# Surrogate-model predictions for known or invented materials

formula, functional, remark, E_c − E_F at the interface [eV]
CoGe (110)/BaSiF6 (11-20) interface, ML-r2SCAN+rVV10 with HSE06 band edges, this method failed a lab check, 4.25